Estimates for ideal, clean interfaces

When I4/mcm Nb5Si3(100) on P63/mmc Zr(10-10) is calculated with ML-predicted r2SCAN+rVV10, the interfacial work of separation is 3.9 J m-2.